Al0.45Sc0.3Si0.25O1.63 glass
functional: an ML model of a learned potential
density ρ: 2.98 g/cm^3

amorphous As17Sb9Te66Se8
functional: an ML model of a learned potential
density ρ: 5.63 g/cm^3

Se0.48As0.18Sb0.15Ge0.1S0.09 glass
functional: an ML model of a learned potential
density ρ: 4.36 g/cm^3

amorphous As48Ti45Y7 oxide
functional: an ML model of a learned potential
density ρ: 3.98 g/cm^3

Se0.56Ge0.31Si0.13 glass
functional: an ML model of a learned potential
density ρ: 4.10 g/cm^3

S0.77As0.23 glass
functional: an ML model of a learned potential
density ρ: 2.53 g/cm^3

amorphous Si40Ge24S32Te4
functional: an ML model of a learned potential
density ρ: 3.12 g/cm^3

silicon lanthanum titanium oxynitride glass (Si0.58La0.28Ti0.14O1.495N0.243)
functional: an ML model of a learned potential
density ρ: 3.86 g/cm^3

magnesium silicon tantalum oxynitride glass (Mg0.6Si0.35Ta0.05O1.09N0.223)
functional: an ML model of a learned potential
density ρ: 3.24 g/cm^3

amorphous Si67Ti19La14 oxynitride with 40% N
functional: an ML model of a learned potential
density ρ: 3.55 g/cm^3

amorphous As44S56
functional: an ML model of a learned potential
density ρ: 3.06 g/cm^3

Si0.39S0.35Se0.26 glass
functional: an ML model of a learned potential
density ρ: 2.25 g/cm^3